Estimates, from a fitted model

Columns: ML-estimated energy gap [electron volts]; ML-estimated atomic volume [Å³]
Sr$_{3}$Sm$_{2}$(PS$_{4}$)$_{4}$, 3.11 24
Li$_{2}$SrSnSe$_{4}$, 2.25 25
Sr$_{3}$Te$_{2}$IBr, 3.29 37
BaEu$_{2}$Zn$_{0.1}$Pt$_{0.9}$S$_{5}$, 1.23 23
La0.8Al0.2GaO3, 4.80 13.3
Ba3Ga2Sb4, 0.63 35
V$_{1.92}$Mn$_{0.08}$O$_{3}$ (P2$_{1}$/c, monoclinic), 0.61 10.0
Ni$_{0.41}$Sr$_{0.59}$C$_{2}$N$_{2}$, 3.48 16.4
Rb0.9Li0.1InS2, 3.15 29
Tl$_{2}$Ba$_{3}$O$_{4}$, 2.83 22
Cu$_{2}$ZnSn$_{0.3}$Si$_{0.7}$S$_{4}$ (I-4, tetragonal), 2.35 18.7
CuTiCl6, 1.97 24
BaHfGe$_{2}$O$_{7}$, 5.17 14.9
Rb$_{3}$GaTe$_{3}$, 2.28 41
CsGa$_{2}$Br$_{7}$, 4.56 35
Na$_{0.7}$Li$_{0.3}$AlB$_{2}$O$_{5}$, 6.34 10.5
Li2MgSiS4, 4.24 20
DyPdSb, 0.20 23
RbTaSe$_{2}$S$_{7}$, 1.82 26
BaCu$_{2}$As$_{0.8}$N$_{1.2}$O$_{8}$ (P-1, triclinic), 2.63 13.4
Dy$_{6}$PdS$_{11}$, 1.57 21
P2.88As0.12O5 (P2/c), 5.42 14.8
Cu$_{1.7575}$Ag$_{0.0925}$Zn$_{0.66}$Cd$_{0.44}$SnS$_{4.1}$, 1.41 21
Ga$_{6}$S$_{11}$Pb$_{2}$, 2.81 23